Approximate values from a learned model for possibly hypothetical materials (not simulated directly):

NbSi on top of Al2O3
functional: ML-r2SCAN
remark: a learned potential made the glass; this method failed a lab check
effective work function: 4.10 eV

Rh2La (P6/mmm, hexagonal), neutral missing lanthanum atom (v(La)), μ_La at the La-rich limit
functional: ML-r2SCAN
formation energy: 4.91 eV

amorphous 68.4SiO2–31.6Ta2O5 (mol%)
functional: ML-r2SCAN
remark: a learned potential made the glass
predicted gap with tail states: 4.00 eV

Rb6Se4S2O21 (P-1, triclinic)
functional: ML-r2SCAN
formation energy: -1.40 eV per atom

Mg0.0625Zn0.9375Se/AlP0.125As0.875 heterojunction on a (110) Si0.5Ge0.5 substrate
functional: ML-HSE06 + spin-orbit coupling
remark: this method failed a lab check
electron barrier from the first layer into the second: 0.01 eV

ScZn8Co2Cu10Si2 (C2/m)
functional: ML-r2SCAN
plasma frequency: 3.60 eV

Cd0.5625Zn0.4375Se/Al0.25Ga0.75As0.9375Sb0.0625 heterojunction on a (001) GaAs substrate
functional: ML-HSE06 + spin-orbit coupling
remark: this method failed a lab check
hole barrier from the first layer into the second: -0.74 eV

Au3Zn/InAlAs2(001)
functional: ML-r2SCAN
interface energy: 0.48 J/m²

Ru2Ir21FeGa7La9 (R-3m, rhombohedral)
functional: ML-r2SCAN
shear modulus: 68 GPa

Sr2ZnWO6 (I4/m), F on O's site, in the growth that favours it most
functional: ML-r2SCAN with HSE06 band edges
remark: further charges may be stable
formation energy with Fermi level in mid gap: -0.24 eV

β-In0.5Al0.5GaO3/β-In0.5Al1.5O3 heterojunction on a (−201) β-Ga2O3 substrate
functional: an ML model of a dielectric-dependent hybrid + spin-orbit coupling
remark: this method failed a lab check
hole barrier from the first layer into the second: 0.47 eV

Co7Si16PtRh16 (I4/mmm, tetragonal), (001) face
functional: ML-r2SCAN
surface energy: 1.63 J/m²